Estimated by a model fitted to DFT

At the ML-estimated HSE06 level, the Ag–Nb complex (Ag_{Al}–Nb_{Al}) in wurtzite aluminium nitride shows a binding energy (positive if they attract) (Ag_Al(0) + Nb_Al(+2) → Ag_Al–Nb_Al(+2)) of 0.39 eV.
At the ML-predicted HSE06 level, the vacancy–Na complex (Vac_{Si}–Na_{i}) in alpha-quartz silicon dioxide shows a binding energy (positive if they attract) (v_Si(0) + Na_i(+1) → v_Si–Na_i(+1)) of 0.27 eV.